Surrogate-model predictions for possibly hypothetical materials (not simulated directly).

melt-quenched amorphous Si–Mg–O–N (38.2 at.% Si, 2.9 at.% Mg, 18.3 at.% O and 40.7 at.% N) by ML-r²SCAN+rVV10 (remark: a learned potential made the glass) → Young's modulus E 199 GPa
RbAgScPu3Te6 (R3m, #160) by ML-r2SCAN → bulk modulus K 36.6 GPa
(001) TiSi surface (Cmcm, #63) by ML-r2SCAN → γ_surf 1.94 J m⁻²
Y4Te3As (Pm-3m, #221) by ML-r²SCAN+rVV10 → rigidity modulus 37.0 GPa
LaInS3 (Pnma), (121) surface by ML-r2SCAN → IP 6.06 eV
(110) Ni4CoPd3 surface (Im-3m, #229) by ML-r2SCAN → γ_surf 1.87 J m⁻²
film of Ti5Si3 (10-10) [P63/mcm] on PbTiO3 (100) [P4mm] by ML-r²SCAN+rVV10 with HSE06 band edges (remark: this method failed a lab check) → Schottky barrier Φn 0.22 eV
(100) Cu2HfTe3 surface (C2/m, #12), from the bulk band edges by ML-HSE06 → IP 4.72 eV
melt-quenched amorphous WBSe (atomic ratio W:B:Se = 41:40:19) by ML-r²SCAN+rVV10 (remark: a learned potential made the glass) → density 11.20 g/cm^3
Er2OSe2 (P21/c, #14) by ML-r2SCAN → bulk modulus K 86 GPa
junction between In0.9375Al0.0625As0.875Sb0.125 and GaSb grown on InAs(001) by ML-HSE06+SOC (remark: this method failed a lab check) → valence band lineup (first layer measured from the second layer) -0.48 eV
PdZn on Ge(111) by ML-r2SCAN → interfacial energy 0.71 J m⁻²
LaRe2GeAs (I4mm, #107) by ML-r2SCAN → bulk modulus K 139 GPa
BeTiN2 (Pna21), Ti on N's site by ML-r²SCAN with HSE06 band edges (remark: further charges may be stable) → acceptor level (0/-) above Ev 3.03 eV
melt-quenched amorphous In25.5Sn7.7W3.3O63.5 by ML-r²SCAN with HSE06's shift (remark: a learned potential made the glass; this method failed a lab check) → predicted Eg (Tauc) 2.70 eV
(010) VOF3 surface (P21/c, #14), from the bulk band edges by ML-r²SCAN+rVV10 → IP 10.26 eV